{"compound": "titanium rhodium telluride Ti₆Rh₅Te", "space_group": "C2/m", "method": "ML-r2SCAN", "interband ε2 (3 eV)": 21}
{"compound": "hafnium iridium germanide HfIr₅Ge", "space_group": "P4/mmm", "method": "ML-r2SCAN", "interband ε2 (3 eV)": 20}